ML-HSE predicts that a silicon dopant on an aluminum site (SiAl) in AgCdAlTe₃ [Cm, #8] (remark: further charges may be stable) has a transition level below conduction band (+1/0) of 0.47 eV.